Estimated by a model fitted to DFT

rhombohedral yttrium oxyfluoride (R-3m), ruthenium diffusing interstitially, doubly positive
functional: ML-estimated hybrid DFT (HSE06)
migration barrier: 2.4 eV

β-silicon nitride (P6₃/m), gallium diffusing interstitially, triply positive
functional: estimated hybrid DFT (HSE06)
migration barrier: 0.16 eV

HfO2 (Pca21), Mn migration by the interstitial mechanism, polar orthorhombic, charge +1
functional: estimated DFT (r2SCAN)
migration barrier: 2.38 eV

zinc-blende boron nitride (F-43m), lanthanum diffusing interstitially, triply positive
functional: surrogate DFT (r2SCAN)
migration barrier: 2.93 eV